Estimates for ideal, clean interfaces

Calculations on Pbcn V2C(110) on F-43m BN(110) with ML-estimated r2SCAN+rVV10 (remark: this method failed a lab check: work of separation) yield a work of separation W_sep of 3.32 J/m^2.

Calculations on emplectite BiCuS2(100) with a tetragonal CdAs2(100) overlayer with ML-estimated r2SCAN+rVV10 yield a work of separation W_sep of 0.64 J/m^2.

Calculations on orthorhombic BaCO3(101) with an orthorhombic YGe(001) overlayer with ML-estimated r2SCAN+rVV10 (remark: this method failed a lab check: work of separation) yield a work of separation W_sep of 0.91 J/m^2.

With ML-estimated r2SCAN+rVV10, we obtain for orthorhombic FeB(001) with a hexagonal WC(10-10) overlayer a work of separation W_sep of 4.32 J/m^2.

Calculations on hexagonal Ta4AlC3(0001) with a tetragonal Mo5Ge3(101) overlayer with ML-estimated r2SCAN+rVV10 yield a work of separation W_sep of 4.34 J/m^2.

With ML-estimated r2SCAN+rVV10, we obtain for rhombohedral BiI3(0001) with a B2 TiRe(100) overlayer (remark: this method failed a lab check: work of separation) a work of separation W_sep of 1.32 J/m^2.

Calculations on the Os(0001)–B-type pentoxide-structured Ta2O5(110) interface with ML-estimated r2SCAN+rVV10 (remark: this method failed a lab check: a work of adhesion's change between two substrates) yield a work of separation W_sep of 1.47 J/m^2.

With ML-estimated r2SCAN+rVV10, we obtain for Fm-3m Ag(110) on C2/c CaAl4O7(110) (remark: this method failed a lab check: work of separation) a work of separation W_sep of 1.08 J/m^2.

With ML-estimated r2SCAN+rVV10, we obtain for chalcopyrite ZnSnSb2(110) with a hexagonal Ru2B3(10-10) overlayer (remark: this method failed a lab check: work of separation) a work of separation W_sep of 1.87 J/m^2.

Calculations on rhombohedral HgIn(11-20) with a cubic Cu3Au(111) overlayer with ML-estimated r2SCAN+rVV10 yield a work of separation W_sep of 1.8 J/m^2.

With ML-estimated r2SCAN+rVV10, we obtain for cubic Ni3Ge(111) with an orthorhombic Ni2Ge(101) overlayer a work of separation W_sep of 3.38 J/m^2.

With ML-estimated r2SCAN+rVV10, we obtain for orthorhombic Ir3Si4(100) with a tetragonal TaMoN(001) overlayer a work of separation W_sep of 2.07 J/m^2.

With ML-estimated r2SCAN+rVV10, we obtain for AlB2-type ThNi2(10-10) with a bcc W(110) overlayer a work of separation W_sep of 4.64 J/m^2.

Calculations on hexagonal SrAg5(10-10) with a β-Ta2N(11-2-1) overlayer with ML-estimated r2SCAN+rVV10 yield a work of separation W_sep of 2.27 J/m^2.

With ML-estimated r2SCAN+rVV10, we obtain for tetragonal TaP(001) with a β-W(110) overlayer a work of separation W_sep of 5.21 J/m^2.

With ML-estimated r2SCAN+rVV10, we obtain for Fd-3m ZnAl2S4(110) on P-4m2 InGaP2(100) [zincblende (110)] a work of separation W_sep of 0.66 J/m^2.

Calculations on AlB2-type YSi2(10-10) with a rhombohedral PdCoO2(0001) overlayer with ML-estimated r2SCAN+rVV10 yield a work of separation W_sep of 4.6 J/m^2.

With ML-estimated r2SCAN+rVV10, we obtain for rhombohedral Bi2Te2S(0001) with a monoclinic HfSe3(001) overlayer a work of separation W_sep of 0.31 J/m^2.

Calculations on cubic SrZrO3(100) with a tetragonal PrOI(001) overlayer with ML-estimated r2SCAN+rVV10 yield a work of separation W_sep of 0.37 J/m^2.

With ML-estimated r2SCAN+rVV10, we obtain for the AgMg(110)–cubic perovskite-structured KTaO3(110) interface (remark: this method failed a lab check: a work of adhesion's change between two substrates) a work of separation W_sep of 1.1 J/m^2.

Calculations on hexagonal AlN(10-10) with an orthorhombic Ti3B4(001) overlayer with ML-estimated r2SCAN+rVV10 (remark: this method failed a lab check: work of separation) yield a work of separation W_sep of 2.45 J/m^2.

With ML-estimated r2SCAN+rVV10, we obtain for I4/mcm TiSb2(110) on Cmc21 Si2N2O(100) (remark: this method failed a lab check: work of separation) a work of separation W_sep of 2.61 J/m^2.

With ML-estimated r2SCAN+rVV10, we obtain for rhombohedral KErS2(0001) with a hexagonal Ta2GaC(0001) overlayer (remark: this method failed a lab check: work of separation) a work of separation W_sep of 0.46 J/m^2.

Calculations on cubic GeTe(111) with a cubic NiAl(111) overlayer with ML-estimated r2SCAN+rVV10 (remark: this method failed a lab check: work of separation) yield a work of separation W_sep of 2.27 J/m^2.

Calculations on orthorhombic Ag2SO4(011) with a cubic ScPd3(110) overlayer with ML-estimated r2SCAN+rVV10 (remark: this method failed a lab check: work of separation) yield a work of separation W_sep of 2.47 J/m^2.

Calculations on rhombohedral NiTiO3(10-11) with a rhombohedral Al2O3(01-12) overlayer with ML-estimated r2SCAN+rVV10 yield a work of separation W_sep of 1.64 J/m^2.

Calculations on Fd-3m ScNi2(111) on P4/mmm NbIr(110) with ML-estimated r2SCAN+rVV10 yield a work of separation W_sep of 4.65 J/m^2.

Calculations on fcc Rh(100) with a tetragonal Zr2Ni(101) overlayer with ML-estimated r2SCAN+rVV10 yield a work of separation W_sep of 5.33 J/m^2.

Calculations on Cmce Ga(100) on R-3m RbTmS2(10-14) with ML-estimated r2SCAN+rVV10 (remark: this method failed a lab check: work of separation) yield a work of separation W_sep of 0.76 J/m^2.

With ML-estimated r2SCAN+rVV10, we obtain for P63/mmc Tb(0001) on P63/mmc Zr2InN(10-10) a work of separation W_sep of 2.12 J/m^2.

With ML-estimated r2SCAN+rVV10, we obtain for cubic Co2MnSi(110) with a cubic ZrMo2(110) overlayer a work of separation W_sep of 4.27 J/m^2.

With ML-estimated r2SCAN+rVV10, we obtain for zinc-blende ZnTe(100) with a tetragonal CrO2(100) overlayer (remark: this method failed a lab check: work of separation) a work of separation W_sep of 0.9 J/m^2.